MgAsSe3 [P1] by ML-r2SCAN+rVV10 -> v_t 1.81 km s⁻¹
Ni2PdAu5 [P4/mmm] by ML-DFT-r2SCAN -> log-log slope of magnetic moment versus volume 3.13
AlZn3GaFeIrO10 [Pm] by ML-r2SCAN shifted to the HSE06 gap -> long-wavelength refractive-index anisotropy 0.39
Pt4H16I4N2O2Ni [P21/c] by ML-r2SCAN shifted to the HSE06 gap with spin–orbit coupling -> ideal solar conversion efficiency of a 0.5 micron thick PV cell without phonon-assisted absorption 18.2 %